Estimates for ideal, clean interfaces

We ran ML-estimated r2SCAN+rVV10 on P63/mmc InGaO3(0001) on Fm-3m K2SiF6(111) and found that its work of separation is 0.19 J/m².